Estimates, from a fitted model

# ML-estimated melting temperature [K]
EuTa$_{2}$, 1877
CeGa$_{8}$Co$_{4}$, 1255
K$_{2}$CuSi$_{5}$O$_{12}$, 1339
Hf0.75Zr0.25C0.94, 3881
KCsEuCl$_{4}$, 959
indium monoxide (InO), 1596
Rb9Nd3AgI19, 811
Na$_{4}$CaI$_{4}$Br$_{2}$, 846
Tl$_{2}$Cu$_{5}$, 901
tetragonal PdCCl$_{4}$ (P$\bar{4}$2c, No. 112), 347
cubic Fe$_{2}$Zr$_{2}$O$_{7}$ (Fd$\bar{3}$m, No. 227), 1982
Si$_{2}$Au, 1078
Tl$_{2}$Si(AsSe$_{3}$)$_{2}$, 673
Rh17W2, 2111
SiGa, 711
niobium diphosphide (NbP$_{2}$), 1929